Surrogate-model predictions for possibly hypothetical materials (not first-principles results)

ML-r2SCAN+rVV10 run on tetragonal Li2CN2(101) grown on M'-type GdTaO4(010) (remark: this method failed a lab check) finished: interface separation energy = 0.67 J/m²
ML-r2SCAN+rVV10 run on amorphous Ba51Hf49 oxynitride with 21% N (remark: a learned potential made the glass) finished: formation energy E_f = -2.98 eV/atom
an ML model of a dielectric-dependent hybrid + SOC run on junction between β-Al0.75Ga1.25O3 and β-Al1.25In0.5Ga0.25O3, coherently strained to (−201)-oriented β-Al1.25In0.5Ga0.25O3 (remark: this method failed a lab check) finished: ΔEc (β-Al1.25In0.5Ga0.25O3 relative to β-Al0.75Ga1.25O3) = 0.12 eV
ML-DFT (r2SCAN) run on hexagonal La3Sc2Sn3 (space group #193) finished: E_f = -0.79 eV/atom
ML-DFT (r2SCAN) run on tetragonal DyPS4 (space group #142) finished: effective mass of holes = 1.75 m_0
ML-hybrid DFT (HSE06) run on BaCuAlS3 (space group Cmcm) finished: electronic contribution to the dielectric constant = 5.83
ML-DFT (r2SCAN) run on monoclinic GeInNi2 (space group #14) finished: unscreened plasma frequency = 4.16 eV
ML-DFT (r2SCAN) run on tetragonal As7Cr4Ni2Sr (space group #111) finished: modulus of rigidity (G) = 35.3 GPa
ML-r2SCAN with HSE06 band edges run on ScCu2Ga on β-Ga2O3(100) (remark: this method failed a lab check) finished: n-type Schottky barrier = 0.00 eV
ML-DFT (r2SCAN) run on amorphous Zn46Ge31Sb23 oxide (remark: a learned potential made the glass) finished: static k value = 12.0
ML-r2SCAN+rVV10 run on melt-quenched amorphous Si0.94Pb0.06O1.94 (remark: a learned potential made the glass) finished: formation energy E_f = -2.92 eV/atom
ML-DFT (r2SCAN) run on monoclinic Fe24N11 (space group #15) finished: unscreened plasma frequency = 1.49 eV
ML-r2SCAN+rVV10 on a learned potential's paths run on monoclinic Nb2Se3 (space group #12), selenium hopping between interstitial positions, path: the easiest finished: migration energy = 0.40 eV
ML-hybrid DFT (HSE06) run on monoclinic C9H7AgN2 (space group #4), nitrogen-site phosphorus (remark: further charges may be stable) finished: transition level ε(1+/0) measured from the VBM = 0.20 eV
ML-DFT (r2SCAN) run on La16Bi16O47S (space group P1) finished: electron effective mass m* = 1.10 m_0
an ML model of a dielectric-dependent hybrid + SOC run on junction between SrHf0.75Ti0.25O3 and SrSn0.5Ti0.5O3, coherently strained to (001)-oriented PbTiO3 (remark: this method failed a lab check) finished: ΔEv (SrHf0.75Ti0.25O3 relative to SrSn0.5Ti0.5O3) = 0.09 eV
ML-r2SCAN with hybrid band edges run on a-Ta0.9In0.1O2.4 on In2AsP (remark: a learned potential made the glass; this method failed a lab check) finished: conduction-edge offset (Ta0.9In0.1O2.4 relative to In2AsP) = 2.19 eV
ML-r2SCAN+rVV10 run on BL WO3 (remark: this method failed a lab check) finished: separation work = 0.423 J/m²
ML-DFT (r2SCAN) run on orthorhombic BaPt (space group #63), (111) face finished: vacuum work function = 2.80 eV
ML-r2SCAN+rVV10 run on ZnSnP14 (space group Pnma), at 300 K finished: isotopically pure lattice thermal conductivity = 4.0 W/(m K)
ML-DFT (r2SCAN) run on amorphous Sr62H22C16 at 1.996 g/cm³ (remark: a learned potential made the glass) finished: static k value = 13.3
ML-DFT (r2SCAN) run on Ca8Al6InAgAu4 (space group I4/mmm) finished: unscreened plasma frequency = 3.40 eV
ML-r2SCAN+rVV10 with HSE06 band edges run on CuZn(110) on SiO2(001) (α-cristobalite structure) finished: n-type Schottky barrier = 3.36 eV
ML-DFT (r2SCAN) run on YPaGe2O8 (space group I-4m2), (103) surface, from the bulk band edges finished: E_vac − E_VBM = 7.61 eV